In0.375Ga0.625P/GaAs0.3125P0.6875 on Al0.5625Ga0.4375As(110) by ML-HSE06+SOC (remark: this method failed a lab check) → hole barrier from the first layer into the second -0.23 eV
GaP0.6875Sb0.3125/In0.4375Al0.375Ga0.1875P on GaAs(001) by ML-HSE06+SOC (remark: this method failed a lab check) → hole barrier from the first layer into the second 0.85 eV
In$_x$Al$_{1-x}$P (x = 0.5)–Si$_{1-x}$Ge$_x$ (x = 0.03125) heterointerface, coherently strained to (001)-oriented Si by ML-HSE06+SOC (remark: this method failed a lab check) → hole barrier from the first layer into the second -0.25 eV
In0.3125Al0.6875As0.3125Sb0.6875/MgS0.5625Te0.4375 on GaSb(001) by ML-HSE06+SOC (remark: this method failed a lab check) → hole barrier from the first layer into the second 1.36 eV
Si$_{1-x}$Ge$_x$ (x = 0.5625)–Si$_{1-x}$Ge$_x$ (x = 0.25) heterointerface, coherently strained to (001)-oriented Si$_{0.25}$Ge$_{0.75}$ by ML-HSE06+SOC (remark: this method failed a lab check) → hole barrier from the first layer into the second 0.16 eV
Hg$_x$Zn$_{1-x}$S (x = 0.375)–Al$_x$Ga$_{1-x}$As (x = 0.75) heterointerface, coherently strained to (110)-oriented GaAs by ML-HSE06+SOC (remark: this method failed a lab check) → hole barrier from the first layer into the second -0.78 eV
AlAs$_{1-x}$P$_x$ (x = 0.0625)–CdS heterointerface, coherently strained to (001)-oriented Al$_{0.6875}$Ga$_{0.3125}$As by ML-HSE06+SOC (remark: this method failed a lab check) → hole barrier from the first layer into the second 0.94 eV
In$_x$Ga$_{1-x}$P (x = 0.3125)–In$_x$Al$_{1-x}$P (x = 0.875) heterointerface, coherently strained to (110)-oriented InP by ML-HSE06+SOC (remark: this method failed a lab check) → hole barrier from the first layer into the second 0.28 eV
In0.25Ga0.75N/AlSb on In0.3125Al0.5625Ga0.125N(0001) by ML-HSE06+SOC (remark: this method failed a lab check) → hole barrier from the first layer into the second -1.19 eV
CdSe–Zn$_{0.5625}$Mg$_{0.4375}$S$_{0.4375}$Te$_{0.5625}$ heterointerface, coherently strained to (001)-oriented Zn$_{0.125}$Cd$_{0.875}$Se by ML-HSE06+SOC (remark: this method failed a lab check) → hole barrier from the first layer into the second -0.30 eV
In$_x$Al$_{1-x}$As (x = 0.6875)–InP$_{1-x}$Sb$_x$ (x = 0.75) heterointerface, coherently strained to (001)-oriented InP by ML-HSE06+SOC (remark: this method failed a lab check) → hole barrier from the first layer into the second -1.01 eV
GaP$_{1-x}$Sb$_x$ (x = 0.625)–In$_x$Ga$_{1-x}$As (x = 0.1875) heterointerface, coherently strained to (001)-oriented AlAs$_{0.3125}$P$_{0.6875}$ by ML-HSE06+SOC (remark: this method failed a lab check) → hole barrier from the first layer into the second 0.63 eV
AlP$_{1-x}$Sb$_x$ (x = 0.1875)–AlAs$_{0.375}$P$_{0.5625}$Sb$_{0.0625}$ heterointerface, coherently strained to (001)-oriented InP by ML-HSE06+SOC (remark: this method failed a lab check) → hole barrier from the first layer into the second 0.10 eV
In$_{0.8125}$Ga$_{0.1875}$As$_{0.1875}$P$_{0.8125}$–Al$_{0.6875}$Ga$_{0.3125}$As$_{0.3125}$Sb$_{0.6875}$ heterointerface, coherently strained to (001)-oriented GaAs$_{0.6875}$Sb$_{0.3125}$ by ML-HSE06+SOC (remark: this method failed a lab check) → hole barrier from the first layer into the second -0.73 eV
Al0.75Ga0.25Sb/InAs0.75Sb0.25 on GaSb(001) by ML-HSE06+SOC (remark: this method failed a lab check) → hole barrier from the first layer into the second 0.02 eV
Zn0.25Mg0.75S0.4375Te0.5625/Zn0.25Cd0.75Se on GaSb(001) by ML-HSE06+SOC (remark: this method failed a lab check) → hole barrier from the first layer into the second 0.08 eV